Properties predicted by machine learning for materials that may not exist.

When RbPaTe3 (space group Pm-3m) is calculated with ML-r2SCAN+rVV10 shifted to the HSE06 gap, the direct absorption onset at α = 10 μm⁻¹ is 1.15 eV.
When C3H7As3O4S (space group P213) is calculated with ML-r2SCAN+rVV10 shifted to the HSE06 gap, the direct absorption onset at α = 10 μm⁻¹ is 5.35 eV.
We ran ML-r2SCAN shifted to the HSE06 gap on SrZn(SeO3)2 (space group P21/c) and found that its direct absorption onset at α = 10 μm⁻¹ is 5.97 eV.
We ran ML-r2SCAN shifted to the HSE06 gap with spin–orbit coupling on Ca2CdCl6 (space group P-31m) and found that its direct absorption onset at α = 10 μm⁻¹ is 5.98 eV.
We ran ML-r2SCAN+rVV10 shifted to the HSE06 gap on GaO2 (space group C2/c) and found that its direct absorption onset at α = 10 μm⁻¹ is 5.69 eV.
When SbRhCl3F3 (space group P1) is calculated with ML-r2SCAN shifted to the HSE06 gap with spin–orbit coupling, the direct absorption onset at α = 10 μm⁻¹ is 3.48 eV.
We ran ML-r2SCAN+rVV10 shifted to the HSE06 gap on TlAgThCl6 (space group P-31c) and found that its direct absorption onset at α = 10 μm⁻¹ is 5.39 eV.
We ran ML-r2SCAN+U shifted to the HSE06 gap on Sr2FeV2O8(OH) (space group P21/m) and found that its direct absorption onset at α = 10 μm⁻¹ is 4.18 eV.
We ran ML-r2SCAN+rVV10 shifted to the HSE06 gap on Rb4SiTe4 (space group P42/nmc) and found that its direct absorption onset at α = 10 μm⁻¹ is 3.24 eV.
We ran ML-r2SCAN shifted to the HSE06 gap on calcium magnesium silicide (CaMgSi) (space group P4/nmm) and found that its direct absorption onset at α = 10 μm⁻¹ is 1.66 eV.
We ran ML-r2SCAN+rVV10 shifted to the HSE06 gap on Rb2ReCl6 (space group R-3) and found that its direct absorption onset at α = 10 μm⁻¹ is 3.55 eV.
We ran ML-r2SCAN shifted to the HSE06 gap on CsMnIrH6 (space group P213) and found that its direct absorption onset at α = 10 μm⁻¹ is 4.37 eV.
When Na5SbO (space group Immm) is calculated with ML-r2SCAN+rVV10 shifted to the HSE06 gap, the direct absorption onset at α = 10 μm⁻¹ is 2.38 eV.
When GaCr(LaO3)2 (space group R-3) is calculated with ML-r2SCAN+U shifted to the HSE06 gap, the direct absorption onset at α = 10 μm⁻¹ is 5.63 eV.
When Li2SeO4 (space group Fddd) is calculated with ML-r2SCAN+rVV10 shifted to the HSE06 gap, the direct absorption onset at α = 10 μm⁻¹ is 7.07 eV.
We ran ML-r2SCAN shifted to the HSE06 gap on V3O7F (space group Cmmm) and found that its direct absorption onset at α = 10 μm⁻¹ is 3.14 eV.